Predictions of a model fitted to DFT for materials that may not exist (not simulated directly):

| Crystal | Symmetry | Method | ρλ product along the best axis [×10⁻¹⁶ Ω m²] |
|---|---|---|---|
| NbPt3Si4 | Cm | ML-r²SCAN | 16.8 |
| Pd2SbLa3 | P-3m1 | ML-r²SCAN | 26.2 |
| Ca3Pt3Hf | Cmcm | ML-r²SCAN | 16.1 |
| Ti2Pd9Cu | P4/mmm | ML-r²SCAN | 12.2 |
| AsV2Ir3 | P4/mmm | ML-r²SCAN | 9.2 |
| Zr5TiVGa2Co2Sb3 | R3m | ML-r²SCAN | 50.6 |
| Y2SbP | R-3m | ML-r2SCAN+rVV10 | 55.5 |
| CuAgSb | P4/nmm | ML-r²SCAN | 11.1 |
| Tb2Tl2As4PdAu3 | P-1 | ML-r²SCAN | 23.9 |
| CdIn15As5 | Cmmm | ML-r²SCAN | 17.9 |
| Zn15Pd2Pt4Au15 | P3m1 | ML-r²SCAN | 11.0 |
| Y3MnGePt | Pmmn | ML-r²SCAN | 21.5 |
| Ag4CrSn3Te8 | R-3m | ML-r²SCAN | 31.5 |
| BaMg5In6 | Fmm2 | ML-r²SCAN | 16.1 |
| LaGa11Al | C2/m | ML-r²SCAN | 10.4 |
| La2MgSb | Cmcm | ML-r2SCAN+rVV10 | 25.0 |
| YCeNS | P-3m1 | ML-r²SCAN | 34.2 |
| Y4MgPdIn2 | R-3m | ML-r²SCAN | 28.1 |
| La5TaZn12Si4Ru6 | Cm | ML-r²SCAN | 19.8 |
| HfPd2Zn10 | Cmcm | ML-r²SCAN | 14.9 |
| Sr6Ir3O | Cmc21 | ML-r2SCAN+rVV10 | 32.2 |
| Zn3In2N2 | P21/m | ML-r²SCAN | 16.7 |
| Cs2La10HgPd8Ru2 | P3 | ML-r²SCAN | 30.6 |
| Ca2Rh2Al | C2/m | ML-r²SCAN | 17.4 |
| YCu4Au2 | I4/mmm | ML-r²SCAN | 11.3 |
| Pd6TeSe | Amm2 | ML-r²SCAN | 11.1 |
| Y3Cu2Ca9 | Immm | ML-r²SCAN | 26.0 |
| LaCu2Mn3 | Cmcm | ML-r²SCAN | 22.8 |
| Ni4MgGe | C2/m | ML-r²SCAN | 7.9 |
| Mg2CaPd4Ir3 | P-4m2 | ML-r²SCAN | 12.3 |
| Sc3Mg4Cu4 | Immm | ML-r²SCAN | 10.4 |
| LaAgGe2Pt | P1 | ML-r²SCAN | 14.3 |